Predictions of a model fitted to DFT for known or invented materials (not first-principles results)

With ML-r²SCAN with HSE06's shift, we obtain for amorphous 65.3La₂O₃·34.7ZrO₂ (remark: a learned potential made the glass; this method failed a lab check) a predicted Tauc gap of 5.0 eV.
Calculations on the interface between crystalline RuZn and a-HfO₂ with ML-DFT-r2SCAN (remark: a learned potential made the glass) yield a work per unit area to separate the interface without relaxation of 1.3 J m-2.
With ML-r²SCAN+rVV10, we obtain for Ag2YBSe4 [P1] an enthalpy of formation of -0.7 eV atom⁻¹.
Calculations on an amorphous SiO₂/HfO₂ gate stack with 10.9×10¹⁴ cations/cm² in its 50% Lu–50% Zr oxide dipole layer with ML-DFT-r2SCAN (remark: a learned potential made the glass; this method failed a lab check; the HfO2 is largely crystalline) yield a Vth change of -0.14 V.
Calculations on monolayer WSe2 on ZrSiTe with ML-r²SCAN+rVV10 with HSE06 band edges (remark: this method failed a lab check) yield a Schottky barrier to the conduction band of 1.4 eV.
With ML-r²SCAN+rVV10 with HSE06 band edges, we obtain for tetragonal VNi₃(001) on a tetragonal ZnSnAs₂(101) substrate (remark: this method failed a lab check) a Schottky barrier to the conduction band of 0.4 eV.
Calculations on Sr2O12HNa [F-43m] with ML-DFT-r2SCAN yield an elastic shear modulus of 12 GPa.
Calculations on La migration by the vacancy mechanism in La3NbO7 [C2221] (charge: 3, path: the easiest) with ML-r²SCAN on a learned potential's paths yield an E_m of 1.9 eV.
With ML-r²SCAN+rVV10, we obtain for Nd₉V₃Se₁₇ [P4/mbm] an elastic shear modulus of 35 GPa.
Calculations on Sc₂SiNi₂Pd [C222₁] with ML-DFT-r2SCAN yield a bulk elastic modulus of 144 GPa.
With ML-r²SCAN+rVV10 with HSE06 band edges, we obtain for Ruddlesden-Popper Ca₃Ti₂O₇(100)/perovskite KMgH₃(100) a ΔE_v (film relative to the substrate) of -1.2 eV.
Calculations on NiSn₃ [Pmma] with ML-DFT-r2SCAN yield a predicted bandgap energy of 0.0 eV.
With ML-DFT-r2SCAN, we obtain for amorphous 68.4SiO₂·26.3Al₂O₃·5.3Bi₂O₃ (remark: a learned potential made the glass) a static relative permittivity ε_r of 6.1.
With ML-DFT-r2SCAN, we obtain for VMoAl₂ [Pmc2₁] an ω_p of 2.8 eV.
With ML-r²SCAN+rVV10, we obtain for amorphous 39.9Al₂O₃·60.1TiO₂ (remark: a learned potential made the glass) a formation energy of -3.3 eV atom⁻¹.
With ML-DFT-r2SCAN, we obtain for the (11-21) surface of Pd6Si2B [P-62m] a r²SCAN adsorption energy of O of -0.6 eV.
Calculations on amorphous Si₀.₅₈Y₀.₃₂Al₀.₁O₁.₂₃₆N₀.₃₆₉ with ML-DFT-r2SCAN (remark: a learned potential made the glass) yield a static relative permittivity ε_r of 10.
With ML-TASK, we obtain for Na₄Li₃Ca₁₂Ga₇As₁₈ [Fdd2] a predicted bandgap energy of 1.4 eV.
Calculations on the Al₀.₁₂₅Ga₀.₈₇₅P–AlAs₀.₇₅Sb₀.₂₅ heterointerface grown on InAs(001) with ML-HSE06 + spin-orbit coupling (remark: this method failed a lab check) yield a ΔE_v (first layer relative to the second layer) of 0.1 eV.
Calculations on the interface between crystalline NbZrN₂ and a-Al₂O₃ with ML-DFT-r2SCAN (remark: a learned potential made the glass) yield a work per unit area to separate the interface without relaxation of 1.2 J m-2.
Calculations on Tl₄Fe₂CuAgF₁₂ [Cmc2₁] with ML-r²SCAN+U yield a conduction-band effective mass of 9 m_e.
With ML-DFT-r2SCAN, we obtain for amorphous Zr76B14Fe10 (remark: a learned potential made the glass) a formation energy of 0.0 eV atom⁻¹.
With ML-r²SCAN+U, we obtain for Ba3Ra3Mn14O20 [P-3c1] an enthalpy of formation of -2.2 eV atom⁻¹.
With ML-DFT-HSE06, we obtain for a V_O center in AcTaO₄ [P2₁/c] (remark: further charges may be stable) a trap level E_t − E_v (+/0) of 4.3 eV.